Properties predicted by machine learning for possibly hypothetical materials (not first-principles results)

ML-r²SCAN+rVV10 with HSE06 band edges gives the interface between Cr (110) and TeO$_2$ (101) an E$_c$ − E$_F$ at the interface of 1.6 eV.
ML-HSE06 predicts that amorphous Ge26As16S58 (remark: a learned potential made the glass) has a predicted band gap excluding tail states of 2.7 eV.
ML-r2SCAN gives a (10$\bar{1}$1)-oriented hexagonal Ti$_9$Ga$_2$N$_8$ surface in #187 a surface energy γ of 2.0 J/m².
ML-HSE06 predicts that triclinic Ag$_3$Cu$_3$P$_2$Se$_8$ in #1 has an optical dielectric constant of 8.
ML-HSE06 gives Ho on Ag's site in Ag2CdSiOSe3 in Cm (remark: further charges may be stable; 4f levels left out) a donor level (+/0) above E$_v$ of 1.2 eV.
ML-HSE06 gives ZrRu4Ga3 in R-3m a predicted bandgap energy of 0.0 eV.
ML-r2SCAN predicts that amorphous Ag26Pb26Te48 (remark: a learned potential made the glass) has a low-frequency dielectric constant of 30.
ML-r²SCAN+rVV10 predicts that a (001)-oriented monoclinic Cr$_2$PaO$_8$ surface in #12 has a surface energy γ of 0.2 J/m².